These calculated values have been blurred a little, so none is exact

formula, symmetry, case, method, remark, result
Al2O3, "C2/m, no. 12", "diffusion of Al-site Mg via Al vacancies, θ-phase, charge state -4", approximate DFT-r2SCAN, -, Em along [0 1 0] 2.46 eV
GaAs, -, S_As–Sn_Ga complex, approximate DFT-HSE06, -, (+2/0) level relative to the valence band maximum 0.98 eV
wurtzite GaN, P63mc, In on Ga's site next to a vacancy of N, approximate DFT-HSE06, -, (+1/0) level relative to the valence band maximum 2.77 eV
monoclinic Ga2O3, -, Zr_Ga–V_Ga complex, approximate DFT-HSE06, Zr_Ga–v_Ga can rearrange into a lower defect; v_Ga can rearrange into a lower defect, "binding energy ((Zr_Ga-V_Ga)′′ from Zr_Ga^• + V_Ga′′′, positive means attraction) 1.34 eV"